Formula, Symmetry, Case, Functional, Result
YZrScIr3, Pmn21, -, ML-r2SCAN, free-carrier plasma frequency 3.85 eV
Zr5Pt3C, P6_3/mcm, (10-10) surface, ML-r2SCAN, electron work function 4.31 eV